Surrogate-model predictions

formula & theory & remark & work of separation [J/m²] \\
\hline
Pnma BaSi2O5(100) on Pnnm InS(010) & ML-r²SCAN+rVV10 & - & 0.27 \\
LuPd (110) (Pm$\bar{3}$m)/Rb$_{2}$PtC$_{2}$ (11$\bar{2}$0) (P$\bar{3}$m1) & ML-r²SCAN+rVV10 & this method failed a lab check: work of separation & 1.16 \\